W₀.₇₃Bi₀.₂₇ amorphous alloy / ML-r²SCAN (remark: a learned potential made the glass; the modulus is about 15% above a fully relaxed glass's) / elastic modulus: 94 GPa
a-Zn₀.₇₃Sn₀.₁₇Al₀.₁O₁.₂₂ / ML-r²SCAN+rVV10 (remark: a learned potential made the glass) / elastic modulus: 105 GPa
a-Sn₀.₁₆As₀.₃₁Se₀.₅₃ / ML-r²SCAN+rVV10 (remark: a learned potential made the glass) / elastic modulus: 19.2 GPa
a-Ga₀.₅₈B₀.₄₂ (mass density 2.318 g cm⁻³) / ML-r²SCAN+rVV10 (remark: a learned potential made the glass) / elastic modulus: 137 GPa
amorphous Si53Sr23Ca24 oxynitride with 47% N / ML-r²SCAN+rVV10 (remark: a learned potential made the glass) / elastic modulus: 97 GPa
amorphous Nb52W48 oxynitride with 20% N / ML-r²SCAN+rVV10 (remark: a learned potential made the glass) / elastic modulus: 69 GPa
a-Nb₀.₇₁Ge₀.₀₉Se₀.₂ / ML-r²SCAN+rVV10 (remark: a learned potential made the glass) / elastic modulus: 124 GPa
Nb₀.₉₁B₀.₀₉ amorphous alloy / ML-r²SCAN (remark: a learned potential made the glass; the modulus is about 15% above a fully relaxed glass's) / elastic modulus: 112 GPa
a-Zr₀.₆₉La₀.₂₄Hf₀.₀₇O₁.₈₈ / ML-r²SCAN+rVV10 (remark: a learned potential made the glass) / elastic modulus: 121 GPa
Fe₀.₇₁Cr₀.₂₁B₀.₀₈ amorphous alloy / ML-r²SCAN (remark: a learned potential made the glass; the modulus is about 15% above a fully relaxed glass's) / elastic modulus: 142 GPa
a-Ba₀.₅₃Te₀.₄₇O₁.₄₇ / ML-r²SCAN+rVV10 (remark: a learned potential made the glass) / elastic modulus: 31.5 GPa
a-Ti₀.₆₇Ga₀.₃₃O₁.₈₃₅ / ML-r²SCAN+rVV10 (remark: a learned potential made the glass) / elastic modulus: 119 GPa
a-Zn₀.₇₁W₀.₁₆Ga₀.₁₃O₁.₃₈₅ / ML-r²SCAN+rVV10 (remark: a learned potential made the glass) / elastic modulus: 76 GPa
amorphous Co77P14Ta9 / ML-r²SCAN (remark: a learned potential made the glass; the modulus is about 15% above a fully relaxed glass's) / elastic modulus: 169 GPa
a-SiMgOxNy (Si:Mg = 91:9, O:N = 5:95) / ML-r²SCAN+rVV10 (remark: a learned potential made the glass) / elastic modulus: 243 GPa
a-Si₀.₆Mg₀.₂₇La₀.₁₃O₁.₆₆₅ / ML-r²SCAN+rVV10 (remark: a learned potential made the glass) / elastic modulus: 81 GPa
Cr₀.₅₇Y₀.₁₂Fe₀.₀₆B₀.₂₅ amorphous alloy / ML-r²SCAN (remark: a learned potential made the glass; the modulus is about 15% above a fully relaxed glass's) / elastic modulus: 120 GPa
amorphous Bi16P15Se69 / ML-r²SCAN+rVV10 (remark: a learned potential made the glass) / elastic modulus: 17.1 GPa
Fe₀.₆₃Co₀.₂₉P₀.₀₈ amorphous alloy / ML-r²SCAN (remark: a learned potential made the glass; the modulus is about 15% above a fully relaxed glass's) / elastic modulus: 152 GPa
amorphous In21Ge9Se55Te15 / ML-r²SCAN+rVV10 (remark: a learned potential made the glass) / elastic modulus: 24.2 GPa
a-Zn₀.₄₅Ge₀.₄₃Si₀.₁₂O₁.₅₅ / ML-r²SCAN+rVV10 (remark: a learned potential made the glass) / elastic modulus: 74 GPa
a-SiZrOxNy (Si:Zr = 96:4, O:N = 83:17) / ML-r²SCAN+rVV10 (remark: a learned potential made the glass) / elastic modulus: 92 GPa
amorphous Hf12Sb14S74 / ML-r²SCAN+rVV10 (remark: a learned potential made the glass) / elastic modulus: 22.4 GPa
a-Si₀.₇₄Hf₀.₂₆O₂ / ML-r²SCAN+rVV10 (remark: a learned potential made the glass) / elastic modulus: 71 GPa